Machine-learning estimates, not calculations

## elemental silicon-I, nearest-neighbor Sr$_{Si}$–O$_{i}$ pair
ML-HSE06 hybrid DFT results
remark: shallow levels aren't counted
charge-state transition level (+1/0) under the CBM: 0.8 eV